Values estimated by a neural network for real and hypothetical materials (not simulated directly):

formula  space group  theory  result
BeTe(100)/AgAlTe₂(101) junction  -  ML-r²SCAN+rVV10  interface dipole (ID) 0.54 eV
Cu₂Al₆O₅(FeO₃)₄  Cm, No. 8  ML-r2SCAN  predicted band-gap deformation potential dE_g/d ln V 0.56 eV
Ca₃YO₄  I4/mmm, No. 139  ML-r2SCAN  average volume per atom 13.7 Å^3/atom
Ca2CrCuS  P4/mmm  ML-r2SCAN  cohesive energy per atom 3.64 eV atom⁻¹
MgCo₅Sb₆  Immm, No. 71  ML-r2SCAN  reflectance at a wavelength of 450 nm 46.2 %
Ba₂Pt₆SGe  C2/m, No. 12  ML-r2SCAN  reflectance at a wavelength of 550 nm 50.5 %
RbNa2SbBr6  R3  ML-HSE06  predicted minimum vertical band gap in the presence of SOC 3.73 eV
Cs₃Li₂ScCl₂F₆(0001)  P-3m1, No. 164  ML-r2SCAN  scalar surface stress ½ Tr f (positive if tensile) 0.06 N/m
Sr₄NiAg₃  Pmm2, No. 25  ML-r2SCAN  lowest unscreened intraband plasma energy over electric-field directions 2.77 eV
MoO₂Cl₂  Cc, No. 9  ML-r²SCAN+rVV10 and r²SCAN  max. longitudinal piezo coefficient e 2.05 C m⁻²
In₀.₃₁₂₅Al₀.₆₈₇₅As₀.₆₈₇₅Sb₀.₃₁₂₅/InAs₁₋ₓPₓ (x = 0.0625) interface, (001) orientation, at the in-plane lattice constant of AlSb  -  ML-HSE06 with spin–orbit coupling  predicted band gap of the second layer 0.247 eV
In₄GaSn₃Bi₈  C2/m, No. 12  ML-r2SCAN  theoretical density 8.88 g/cm3